Surrogate-model predictions

formula & space group & case & functional & remark & result \\
\hline
Cu2 O1 & Pn-3m, #224 & complex formed by Co at an interstitial site and Si replacing O & ML-DFT-HSE06 & shallow levels aren't counted & (0/1+) defect level below the bottom of the conduction band 0.51 eV \\
θ-Al2O3 & C2/m, #12 & complex formed by Si replacing Al and Si replacing Al & ML-estimated DFT-HSE06 & shallow levels aren't counted & (2-/0) defect level below the bottom of the conduction band 0.04 eV \\
wurtzite AlN & - & complex formed by Cr at an interstitial site and S replacing N & ML-DFT-HSE06 & shallow levels aren't counted & (1-/0) defect level below the bottom of the conduction band 0.18 eV \\
baddeleyite-type HfO2 & - & complex formed by P replacing O and In replacing Hf & ML-estimated DFT-HSE06 & shallow levels aren't counted & (2+/4+) defect level below the bottom of the conduction band 3.52 eV \\
2H-WSe2 & P63/mmc, #194 & complex formed by O replacing Se and B replacing W & ML-DFT-HSE06 & shallow levels aren't counted & (1-/0) defect level below the bottom of the conduction band 1.24 eV \\
rutile TiO2 & - & complex formed by C replacing O and B replacing Ti & estimated DFT-HSE06 & shallow levels aren't counted & (3+/5+) defect level below the bottom of the conduction band 1.43 eV \\
beta-Si3N4 & - & complex formed by O at an interstitial site and a vacancy on the N sublattice & estimated DFT-HSE06 & shallow levels aren't counted & (1-/1+) defect level below the bottom of the conduction band 3.9 eV \\
2H-MoS2 & - & complex formed by O at an interstitial site and Ti replacing Mo & ML-estimated DFT-HSE06 & shallow levels aren't counted & (2-/1-) defect level below the bottom of the conduction band 0.67 eV \\